| formula | space group | case | method | E_surf [J/m²] |
|---|---|---|---|---|
| TbRe2SiC | Cmcm | (131) facet | ML-r²SCAN | 2.08 |
| YScTe2Se2 | P21/c | (012) facet | ML-r2SCAN+rVV10 | 0.45 |